Values estimated by a neural network for real and hypothetical materials.

Compound  Space group  Case  Functional  Remark  Result
In5As3P2  R3m  (10-11) surface, from the bulk band edges  ML-r2SCAN+rVV10  -  ionization energy 4.96 eV
La6In2ON  Fm-3m  -  ML-r²SCAN  -  shear modulus 43.8 GPa
InP(100)–YAs interface  -  -  ML-r²SCAN  -  interfacial energy γ 0.24 J/m^2
Si0.43Hf0.42La0.15OxNy glass (N/(N+O) = 0.5)  -  -  ML-r²SCAN  a learned potential made the glass  static relative permittivity 16.6
GeLa4Te7  P-3m1  V_Ge migration, ion charge: 2, path: the easiest  ML-HSE06 on a learned potential's paths  -  diffusion energy barrier 1.30 eV
BaRaAs2F2  Cmcm  -  ML-r2SCAN+rVV10  -  ΔHf -2.61 eV per atom
MgCu4As2  P42/mnm  -  ML-r2SCAN, from the Fermi surface  -  mean plasma energy ħω_p 3.32 eV
Zr2Rh on Si(001), with segregated As  -  -  ML-r²SCAN  -  interfacial energy γ -0.48 J/m^2
HfPt3Al  P312  -  ML-r²SCAN  -  plasma frequency 3.54 eV
amorphous W61Y19B20  -  -  ML-r²SCAN  a learned potential made the glass; the modulus is about 15% above a fully relaxed glass's  elastic modulus (E) 146 GPa
TiAl4C4  P3m1  neutral Al vacancy (V_Al), Al-rich  ML-r²SCAN  -  E_form 3.30 eV
1L MoSSe (Se side down) contacted by NbS2  -  -  ML-r2SCAN+rVV10 with HSE06 band edges  this method failed a lab check  ΦBn 1.84 eV
Fr2NaInF6  Fm-3m  -  ML-r²SCAN  -  effective mass of a hole (m*h) 9.1 m_0
KPbBiBr6  P-31c  -  ML-r2SCAN+rVV10  -  electron effective mass m* 1.09 m_0
CdBe4S4Se  R3m  temperature: 300  ML-r²SCAN  -  isotopically pure average lattice thermal conductivity at room temperature (r2SCAN, BTE) 16.6 W m⁻¹ K⁻¹
monolayer SnO on TiS2  -  -  ML-r2SCAN+rVV10 with HSE06 band edges  this method failed a lab check  ΦBn 3.22 eV
NaBa2PuO6  Immm  -  ML-r²SCAN  -  effective mass of a hole (m*h) 3.4 m_0
CaDy2O4  Pnma  -  ML-HSE  -  ε_inf 3.74
Ta2O5-ZnO-HfO2 glass (39.9 mol% Ta2O5 and 14 mol% HfO2, balance ZnO)  -  -  ML-r2SCAN+rVV10  a learned potential made the glass  formation energy -2.79 eV per atom
interface of In0.375Ga0.625As0.875Sb0.125 with In0.125Al0.6875Ga0.1875As0.5625Sb0.4375 on InP(001)  -  -  ML-HSE06 + spin-orbit coupling  this method failed a lab check  conduction band lineup (In0.125Al0.6875Ga0.1875As0.5625Sb0.4375 measured from In0.375Ga0.625As0.875Sb0.125) 0.96 eV
AgSe3  R-3m  (02-21) surface  ML-r2SCAN+rVV10  -  work function 5.06 eV
AlGaSb2(110)–CoSn2 interface  -  -  ML-r²SCAN  -  interfacial energy γ 0.61 J/m^2
Cu2ScNbO6  P21/c  -  ML-r2SCAN+U  -  shear modulus 90 GPa
Rh3Zn2  P-3m1  (01-12) surface  ML-r²SCAN  -  work function 4.76 eV